ML-r²SCAN+U+rVV10 gives serpentine Ni3Ge2O9H4 (P31m) an effective mass of holes in the a–b plane of 2.12 m₀.